SrCa8Sb6 [R-3] / ML-r²SCAN and r²SCAN+rVV10 / static relative permittivity 13.4
Rb2KRhCl6 [P-3m1] / ML-DFT-HSE06 / estimated band-gap energy 3.51 eV
Hf3CoCu2Ta3 [P1] / ML-DFT-r2SCAN / estimated band-gap energy 0.00 eV
Fe6Sb2Se [I4/mmm] / ML-DFT-PBEsol / shear modulus 45.7 GPa
Ta2V4O13 [C2/m], (100) surface / ML-DFT-r2SCAN / ionisation energy 5.50 eV
Sb [R-3m], dilute Hf solute / ML-r²SCAN+rVV10 / solution enthalpy referenced to the pure solute element 0.71 eV
Mg3Sc3NbGaPt24 [P4/mmm] / ML-DFT-r2SCAN / Drude plasma frequency 3.96 eV
Ag2O3 (silver(III) oxide) [Fdd2], silicon interstitial / ML-r²SCAN with HSE06 band edges (remark: further charges may be stable) / E(1+/0) - E_VBM 1.69 eV
Fe3Be3Cu2 [Pmmm] / ML-DFT-r2SCAN / bulk modulus B 158 GPa
Co2Te3Se [P2/m] / ML-DFT-r2SCAN / estimated band-gap energy 0.00 eV
amorphous Sb54La26Y20 oxide / ML-DFT-r2SCAN (remark: a learned potential made the glass) / per-atom formation energy -2.60 eV atom⁻¹
Bi2S6O21 [P-1], substitutional niobium on the bismuth site / ML-DD-RSH-CAM (remark: further charges may be stable) / E(1+/0) - E_VBM 4.20 eV